Rough figures, taken from calculations and perturbed at random

monoclinic HfO2, W at a site normally held by Hf directly beside Sn at a site normally held by Hf; approximate HSE06; position of the 0/-2 level above the VBM: 5.08 eV
θ-Al2O3, nearest-neighbour configuration of the Al monovacancy and the Si-on-Al substitution; approximate HSE06 (remark: the host may rearrange around Si_Al–v_Al(-1)); ε(-1/-2) − E_V: 2.08 eV